ML-r2SCAN+rVV10 predicts that triclinic C30H34Zr2N4O8 [P-1, No. 2] has a characteristic Debye temperature Θ of 306 K.
ML-DFT-r2SCAN gives Li4IBrO [I4/mmm] a mean longitudinal optical phonon energy of 47.2 meV.
ML-DFT-r2SCAN predicts that monoclinic barium palladium antimonide (Ba3Pd4Sb4) [C2/m, No. 12] has a ħω_p,min of 2.20 eV.
ML-r2SCAN+U and HSE06 predicts that Ga2CrVO6 [R3] has a maximum longitudinal piezoelectric voltage coefficient of 35 mV m/N.